Within ML-DFT (r2SCAN), Zn6Nd (P4/nbm) (remark: 4f levels left out) is found to have a predicted band gap Eg of 0.00 eV. Ga2Na4S5 (P21/c) was studied in ML-DFT (r2SCAN), where its predicted band gap Eg equals 3.22 eV.